Predictions of a model fitted to DFT (not first-principles results)

ML-r2SCAN+rVV10 predicts that non-crystalline As–Se (26 at.% As and 74 at.% Se) (remark: a learned potential made the glass) has a material density of 4.34 g/cm3.
ML-r2SCAN+rVV10 predicts that non-crystalline Si-Zr-Ca-O-N (cation ratio Si:Zr:Ca = 55:34:11, N/(N+O) = 0.23) (remark: a learned potential made the glass) has a material density of 3.64 g/cm3.
ML-r2SCAN+rVV10 predicts that non-crystalline Si-La-O-N (cation ratio Si:La = 68:32, N/(N+O) = 0.48) (remark: a learned potential made the glass) has a material density of 4.25 g/cm3.
ML-r2SCAN meta-GGA gives a-Sc–W–Ti (46 at.% Sc, 33 at.% W and 21 at.% Ti) (remark: a learned potential made the glass) a material density of 7.67 g/cm3.
ML-r2SCAN+rVV10 gives amorphous Ta74Al21Zn5 oxide (remark: a learned potential made the glass) a material density of 6.84 g/cm3.
ML-r2SCAN meta-GGA gives a-Ni–Fe–Ta–Zr (38 at.% Ni, 31 at.% Fe, 27 at.% Ta and 4 at.% Zr) (remark: a learned potential made the glass) a material density of 11.48 g/cm3.
ML-r2SCAN+rVV10 gives non-crystalline YTaZrSrOx (Y:Ta:Zr:Sr = 77:12:8:3) (remark: a learned potential made the glass) a material density of 5.63 g/cm3.
ML-r2SCAN+rVV10 gives non-crystalline Ag–Sb–Te–Se (52 at.% Ag, 3 at.% Sb, 22 at.% Te and 23 at.% Se) (remark: a learned potential made the glass) a material density of 7.35 g/cm3.
ML-r2SCAN+rVV10 predicts that amorphous Hf69Mg15Nb10Al6 oxide (remark: a learned potential made the glass) has a material density of 8.03 g/cm3.
ML-r2SCAN+rVV10 gives non-crystalline In–Sb–Te (18 at.% In, 36 at.% Sb and 46 at.% Te) (remark: a learned potential made the glass) a material density of 5.98 g/cm3.
ML-r2SCAN+rVV10 gives non-crystalline SiBNbOx (Si:B:Nb = 75:15:10) (remark: a learned potential made the glass) a material density of 2.37 g/cm3.
ML-r2SCAN+rVV10 gives amorphous Si86Mg8P6 oxide (remark: a learned potential made the glass) a material density of 2.28 g/cm3.
ML-r2SCAN+rVV10 gives amorphous Ge36Si33Se31 (remark: a learned potential made the glass) a material density of 4.10 g/cm3.
ML-r2SCAN+rVV10 predicts that amorphous Al63Si26Ta11 oxide (remark: a learned potential made the glass) has a material density of 3.60 g/cm3.
ML-r2SCAN meta-GGA predicts that a-Fe–Co–Sr–B (50 at.% Fe, 27 at.% Co, 3 at.% Sr and 20 at.% B) (remark: a learned potential made the glass) has a material density of 7.30 g/cm3.
ML-r2SCAN+rVV10 predicts that non-crystalline Hf-Y-La-Al-O-N (cation ratio Hf:Y:La:Al = 39:25:19:17, N/(N+O) = 0.5) (remark: a learned potential made the glass) has a material density of 6.95 g/cm3.
ML-r2SCAN+rVV10 predicts that amorphous Si68Mg21B11 oxynitride with 53% N (remark: a learned potential made the glass) has a material density of 2.75 g/cm3.
ML-r2SCAN+rVV10 gives non-crystalline Sb–Se–S (20 at.% Sb, 54 at.% Se and 26 at.% S) (remark: a learned potential made the glass) a material density of 4.26 g/cm3.
ML-r2SCAN+rVV10 predicts that non-crystalline ZnGaAlZrOx (Zn:Ga:Al:Zr = 68:18:9:5) (remark: a learned potential made the glass) has a material density of 5.20 g/cm3.
ML-r2SCAN+rVV10 gives non-crystalline ScHfSiOx (Sc:Hf:Si = 46:36:18) (remark: a learned potential made the glass) a material density of 5.76 g/cm3.
ML-r2SCAN+rVV10 predicts that non-crystalline TaYOx (Ta:Y = 55:45) (remark: a learned potential made the glass) has a material density of 7.02 g/cm3.
ML-r2SCAN+rVV10 gives non-crystalline Ge–As–Te–Se (4 at.% Ge, 31 at.% As, 20 at.% Te and 45 at.% Se) (remark: a learned potential made the glass) a material density of 4.71 g/cm3.
ML-r2SCAN+rVV10 gives amorphous Ti34Ga23Zr23Si20 oxide (remark: a learned potential made the glass) a material density of 4.15 g/cm3.
ML-r2SCAN+rVV10 gives non-crystalline AlGeZrOx (Al:Ge:Zr = 49:30:21) (remark: a learned potential made the glass) a material density of 4.14 g/cm3.